| compound | space group | case | functional | remark | charge-state transition level (0/−1) referenced to the VBM [eV] |
|---|---|---|---|---|---|
| LaF3 (lanthanum trifluoride) | P63/m, hexagonal | F self-interstitial | ML-DFT-HSE06 | further charges may be stable | 2.6 |
| Ca4O(SeO3)Se2 | Pm | N on O's site | ML-r2SCAN with HSE06 band edges | further charges may be stable | 0.7 |